At the ML-r2SCAN with HSE06 band edges level, VN on AlGaN2(0001) (remark: this method failed a lab check) shows an n-SBH of 1.87 eV.